Estimates for ideal, clean interfaces

Q: What does estimated r2SCAN+rVV10 give for Cmm2 V2MoO8(010) on Fm-3m AgBr(110)?
A: The work of separation is 0.9 J/m2.

Q: What does estimated r2SCAN+rVV10 give for LiGa(111) with an Au(100) overlayer?
A: The work of separation is 2 J/m2.

Q: What does estimated r2SCAN+rVV10 give for CsN₃(112) with a WSi₂(101) overlayer (remark: this method failed a lab check: work of separation)?
A: The work of separation is 0.8 J/m2.

Q: What does estimated r2SCAN+rVV10 give for Fd-3m YNi2(111) on P63/mmc NiAs(10-10)?
A: The work of separation is 3.3 J/m2.

Q: What does estimated r2SCAN+rVV10 give for Pm-3m YbIn(100) on P63/mmc LaSeF(10-14) (remark: this method failed a lab check: work of separation)?
A: The work of separation is 1.4 J/m2.

Task: estimate the estimated r2SCAN+rVV10 result for Bi₄Te₃(101̄4) with a BeF₂(101̄0) overlayer.
Answer: work of separation 0.6 J/m2

Task: estimate the estimated r2SCAN+rVV10 result for Si₂N₂O(110) with a LaNi₂(110) overlayer (remark: this method failed a lab check: work of separation).
Answer: work of separation 2.9 J/m2

Q: What does estimated r2SCAN+rVV10 give for LiCl(100) with a Pd₄S(001) overlayer (remark: this method failed a lab check: work of separation)?
A: The work of separation is 0.8 J/m2.

Q: What does estimated r2SCAN+rVV10 give for Sc(0001)/LaB₆(111) (remark: this method has passed no lab check, and failed one on pairs that react)?
A: The work of separation is 2.8 J/m2.

Task: estimate the estimated r2SCAN+rVV10 result for Al(110) with a ZrAl₃(101) overlayer.
Answer: work of separation 2.3 J/m2

Task: estimate the estimated r2SCAN+rVV10 result for TiNiSn(110) with an InNbO₄(110) overlayer.
Answer: work of separation 1.8 J/m2

Task: estimate the estimated r2SCAN+rVV10 result for NiBr₂(0001) with a SrCaGe(001) overlayer.
Answer: work of separation 0.5 J/m2

Q: What does estimated r2SCAN+rVV10 give for CdP₂(100) with an Y₂BiO₂(101) overlayer (remark: this method failed a lab check: work of separation)?
A: The work of separation is 0.8 J/m2.

Q: What does estimated r2SCAN+rVV10 give for LiI(100) with a TiH₂(101) overlayer (remark: this method failed a lab check: work of separation)?
A: The work of separation is 0.3 J/m2.

Q: What does estimated r2SCAN+rVV10 give for V(110)/YTaO₄(1̄11) (remark: this method failed a lab check: a work of adhesion's change between two substrates)?
A: The work of separation is 2.2 J/m2.

Q: What does estimated r2SCAN+rVV10 give for NaO(101̄0) with a NdPt₂(110) overlayer (remark: this method failed a lab check: work of separation)?
A: The work of separation is 2 J/m2.

Task: estimate the estimated r2SCAN+rVV10 result for Tb(0001) with a TiRe(111) overlayer.
Answer: work of separation 4.1 J/m2

Q: What does estimated r2SCAN+rVV10 give for CaSe(100) with a SnF₄(001) overlayer?
A: The work of separation is 0.5 J/m2.

Q: What does estimated r2SCAN+rVV10 give for ScNiSb(110) with a TmAu(110) overlayer (remark: this method failed a lab check: work of separation)?
A: The work of separation is 2.3 J/m2.

Q: What does estimated r2SCAN+rVV10 give for Mn₂Au(001) with a ZrB₁₂(100) overlayer?
A: The work of separation is 4.1 J/m2.

Q: What does estimated r2SCAN+rVV10 give for Zr₅Al₃C(101̄1) with a Be(0001) overlayer?
A: The work of separation is 3.1 J/m2.

Q: What does estimated r2SCAN+rVV10 give for Fm-3m Pd(100) on P42/mcm AgTaF6(001) (remark: this method failed a lab check: work of separation)?
A: The work of separation is 0.9 J/m2.

Q: What does estimated r2SCAN+rVV10 give for Re(0001)/W₂C(111) (remark: this method has passed no lab check, and failed one on pairs that react)?
A: The work of separation is 4.4 J/m2.

Q: What does estimated r2SCAN+rVV10 give for Sr(111)/NaCl(001) (remark: this method failed a lab check: a work of adhesion's change between two substrates)?
A: The work of separation is 0.3 J/m2.